| Formula | Symmetry | Method | Electronic DOS at the Fermi energy [per eV per atom] |
|---|---|---|---|
| NbPd | Pnma | ML-r²SCAN | 0.78 |
| CsCu2F4 | I41/a | ML-r²SCAN | 0.511 |
| CaBi3O6 | R-3 | ML-r2SCAN+rVV10 | 0.246 |
| V2Cr2Mn | Cmcm | ML-r²SCAN | 0.503 |
| Ba2Pd2Sn | P31m | ML-r²SCAN | 0.635 |
| CaAgZn | Pnma | ML-r²SCAN | 0.511 |
| SrPtAl2Ge | I4mm | ML-r²SCAN | 0.298 |
| Sr3Au3Si | C2/m | ML-r²SCAN | 0.488 |
| Ni6SbS2 | I4mm | ML-r²SCAN | 0.653 |
| FeTiPdBi | F-43m | ML-r²SCAN | 0.495 |
| CaNi4N3 | P4/mmm | ML-r²SCAN | 0.538 |
| Cr2In12FeCu3Bi6 | Imm2 | ML-r²SCAN | 0.335 |
| Sr4Li2Zn | R-3m | ML-r²SCAN | 0.81 |
| Cu3Bi3AlS8 | C2/m | ML-r²SCAN | 0.276 |
| LaMg5Ni7 | Imm2 | ML-r²SCAN | 0.591 |
| CaRh4Ga8 | I4/mmm | ML-r²SCAN | 0.410 |